At the ML-r²SCAN on a learned potential's paths level, migration of the O vacancy in LaLuO3 in Pnma (ion charge: -2, path: the easiest) shows a diffusion barrier of 0.5 eV.

According to ML-vdW-DF3-opt2, SrRuGa in P4/nmm has an E_form of -0.3 eV atom⁻¹.

At the ML-DFT (r2SCAN) level, the (100) surface of CaZnBr4 in I41cd shows an IP of 7.3 eV.

According to ML-r²SCAN+rVV10, AsPS4 in P-1 (remark: without LO-TO splitting) has an ω_max(Γ) of 610 cm^-1.